Estimates for ideal, clean interfaces

Compound	Functional	Remark	Interfacial work of separation [J/m^2]
hexagonal ZrB2(10-11) on a cubic Mo(111) substrate	ML-estimated r2SCAN+rVV10	-	3.86
Pm-3m YB6(110) on Fm-3m Rb2Te(110)	ML-estimated r2SCAN+rVV10	this method failed a lab check: work of separation	1.08
Pm-3m YB6(110) on Fm-3m Ag(110)	ML-estimated r2SCAN+rVV10	-	2.16
tetragonal Ga2AsP(100) [zincblende (110)] on a cubic GaP(110) substrate	ML-estimated r2SCAN+rVV10	-	2.11
I4/mmm Gd2BiO2(001) on Pm-3m ZrRu(111)	ML-estimated r2SCAN+rVV10	-	3.32
cubic NdHg(100) on a cubic HoTl(100) substrate	ML-estimated r2SCAN+rVV10	-	3.05
hexagonal NbB2(0001) on a monoclinic CoGe(001) substrate	ML-estimated r2SCAN+rVV10	-	4.63
F-43m BeS(111)B on P63/mmc InGaO3(10-10)	ML-estimated r2SCAN+rVV10	-	1.82